# Approximate values from a learned model for possibly hypothetical materials (not first-principles results)

## Sc₂Ti [I4/mmm]
ML-r2SCAN results
energy of the lowest plasmon mode: 11.0 eV

## KTi(CO3)(PO4) [P21]
ML-r2SCAN results
predicted direct band gap with SOC: 3.39 eV

## Ge₃O₁₂Sc₄ [I4̄3d]
ML-r2SCAN results
B/G: 2.69

## Ga₀.₃₇₅Al₀.₆₂₅Sb/In₀.₅Ga₀.₅P₀.₀₆₂₅Sb₀.₉₃₇₅ heterojunction, (001) orientation, at the in-plane lattice constant of AlAs
ML-HSE06 with spin–orbit coupling results
predicted Eg(In₀.₅Ga₀.₅P₀.₀₆₂₅Sb₀.₉₃₇₅): 0.268 eV

## AgCaGaGeSe₄ [P3]
ML-r²SCAN+rVV10 results
maximum phonon gap width Δω_max: 17 cm-1

## AgIn₅Se₈ [C2]
ML-r²SCAN+rVV10 results
predicted minimum direct band gap: 0.57 eV

## GaInO₄Zn [R3m], nitrogen replacing oxygen, growth conditions most conducive to defect formation
ML-r²SCAN with HSE06 band edges results
remark: further charges may be stable
formation energy at the VBM for charge state +1: 1.71 eV

## C₂CrSc [Pmmn]
ML-r2SCAN results
SOC-corrected cohesive energy: 6.10 eV atom⁻¹

## Y4AsTe3 [Cmmm]
ML-r²SCAN+rVV10 results
imaginary dielectric function ε2 (interband only) at 5 eV: 9.8

## F₆Rb₂Te [I4/m]
ML-r²SCAN shifted to the HSE06 gap results
optical absorption coefficient for vertical transitions at a wavelength of 589 nm: 0.0 per μm

## NaAl2Fe7Co11As9 [P2]
ML-r2SCAN results
shear-wave speed cs: 2.91 km s⁻¹

## GaSb₀.₇₅As₀.₂₅/Al₀.₅Ga₀.₅As₀.₇₅Sb₀.₂₅ heterojunction, (001) orientation, at the in-plane lattice constant of In₀.₂₅Ga₀.₇₅As
ML-HSE06 with spin–orbit coupling results
predicted Eg(Al₀.₅Ga₀.₅As₀.₇₅Sb₀.₂₅): 1.57 eV

## MnOTe₄Zn₄ [Imm2]
ML-r2SCAN results
maximum phonon gap width Δω_max: 111 cm-1

## Mn₂MoO₁₀W [Pnma]
ML-r²SCAN+U results
hole density-of-states effective mass: 6.8 m₀

## Pt₂Zn₃ [Fdd2]
ML-r2SCAN results
ν: 0.359

## ScCrGa4O8 [P-1]
ML-r²SCAN+U results
c-axis hole effective mass: 4.8 m₀